Within ML-r2SCAN+U, SmVTeO6 (space group P-31c, #163) is found to have an electron mass (in the ab plane) of 6.3 m_e.

Within ML-r2SCAN+rVV10, CaSnTe2 (space group P4/mmm, #123) is found to have an electron mass (in the ab plane) of 0.120 m_e.

Within ML-r2SCAN+U, K2VF5 (space group P4/mmm, #123) is found to have an electron mass (in the ab plane) of 31 m_e.

Within ML-r2SCAN+rVV10, Li2Ga6Ge3Te14 (space group P-3m1, #164) is found to have an electron mass (in the ab plane) of 0.266 m_e.

Li2SnF6 (space group P4_2/mnm, #136) was studied in ML-r2SCAN, where its electron mass (in the ab plane) equals 0.80 m_e.

K2SrSnTe4 (space group P-6m2, #187) was studied in ML-r2SCAN+rVV10, where its electron mass (in the ab plane) equals 0.40 m_e.

LaVS4 (space group I4_1/amd, #141) was studied in ML-r2SCAN+rVV10, where its electron mass (in the ab plane) equals 1.90 m_e.

Within ML-r2SCAN+rVV10, KNaSe (space group P4/nmm, #129) is found to have an electron mass (in the ab plane) of 0.275 m_e.

Within ML-r2SCAN+U, Hg2Mn3O8 (space group P63mc) is found to have an electron mass (in the ab plane) of 0.66 m_e.

Within ML-r2SCAN+U, ScCrMoO6 (space group P4_2nm, #102) is found to have an electron mass (in the ab plane) of 2.22 m_e.

Within ML-r2SCAN, RbSbO3 (space group R-3, #148) is found to have an electron mass (in the ab plane) of 0.38 m_e.

PaHPo2 (space group R3m, #160) was studied in ML-r2SCAN+rVV10, where its electron mass (in the ab plane) equals 3.0 m_e.